These calculated values have been blurred a little, so none is exact

approximate HSE06 predicts that the H–Sr complex (H_{i}–Sr_{Hf}) in monoclinic hafnium dioxide (remark: the host may rearrange around Sr_Hf–H_i(+1)) has a transition level above valence band (+1/-1) of 1.18 eV.